# Output of a DFT surrogate for real and hypothetical materials (not simulated directly)

Rb2Hg7 [P-3m1] / ML-r2SCAN meta-GGA / resistivity ρ at 300 K: 72 μΩ cm
PdLi<sub>4</sub>H<sub>5</sub>(231) slab [I4/m, tetragonal] / ML-r2SCAN meta-GGA / work function: 2.88 eV
Ti<sub>2</sub>RhGaLi<sub>2</sub>O<sub>8</sub> [P2<sub>1</sub>2<sub>1</sub>2<sub>1</sub>, orthorhombic] / ML-r2SCAN meta-GGA / ion-clamped dielectric constant (r²SCAN): 5.08
Zr<sub>3</sub>MnN<sub>3</sub> [P4/nmm, tetragonal] / ML-r2SCAN meta-GGA / B<sub>0</sub>: 216 GPa
CuPd(110) on Ta2C(01−12) (anti-CdI2 structure) / ML-r²SCAN+rVV10 (remark: this method failed a lab check) / work of separation W<sub>sep</sub>: 3.88 J/m²
Mn<sub>2</sub>MgCaSi<sub>4</sub>O<sub>12</sub> [P-1, triclinic] / ML-r²SCAN+U / elastic shear modulus: 55 GPa
hexagonal WN(10-10) on a K<sub>3</sub>OF(100) (Pm-3m) substrate / ML-r²SCAN+rVV10 with HSE06 band edges (remark: this method failed a lab check) / n-type Schottky barrier height: 1.47 eV
KSe<sub>6</sub>HO<sub>4</sub>Cl<sub>2</sub>·2H<sub>2</sub>O [P2<sub>1</sub>/c, monoclinic] / ML-r²SCAN+rVV10 / electron band mass: 2.8 m0
amorphous Mo-B-Ti-W (35 at.% B, 13 at.% Ti and 8 at.% W, balance Mo) / ML-r2SCAN meta-GGA (remark: a learned potential made the glass) / energy of formation from the elements: -0.14 eV per atom
Bi<sub>2</sub>Ag<sub>2</sub>Cs<sub>4</sub>Br<sub>9</sub>F<sub>3</sub> [P-1, triclinic] / ML-r²SCAN+rVV10 / elastic shear modulus: 8.0 GPa
CaAg4Au [F-43m] / ML-r2SCAN meta-GGA / predicted electronic band gap: 0.00 eV
ordered Cu<sub>3</sub>WSe<sub>3.75</sub>S<sub>1.25</sub> [C2, monoclinic] / ML-r²SCAN+rVV10 / formation energy per atom: -0.38 eV per atom